Surrogate-model predictions

ThOS(001) (P4/nmm) on a SrHfO3(010) (Pnma) substrate by ML-predicted r²SCAN+rVV10 → work of separation 1 J/m2
Fm-3m Cu(110) on Pnnm CuSe2(010) by ML-predicted r²SCAN+rVV10 → work of separation 2.1 J/m2
Ag(001) on antifluorite-type Li2O(110) by ML-predicted r²SCAN+rVV10 (remark: this method failed a lab check: a work of adhesion's change between two substrates) → work of separation 0.8 J/m2
DyCl3(021) (Cmcm) on a LaYO3(110) (Pnma) substrate by ML-predicted r²SCAN+rVV10 → work of separation 0.8 J/m2
CdF2(111) (Fm-3m) on a GaN(110) (F-43m) substrate by ML-predicted r²SCAN+rVV10 → work of separation 1.6 J/m2
TiN(001) on MgTiO3(0001) (ilmenite structure) by ML-predicted r²SCAN+rVV10 (remark: this method failed a lab check: a work of adhesion's change between two substrates) → work of separation 0.9 J/m2
Pm-3m LaPd3(111) on P-3m1 PdTe2(0001) by ML-predicted r²SCAN+rVV10 → work of separation 1.8 J/m2
Sr2SnS4(100) (Ama2) on a LaSeF(0001) (P63/mmc) substrate by ML-predicted r²SCAN+rVV10 → work of separation 1 J/m2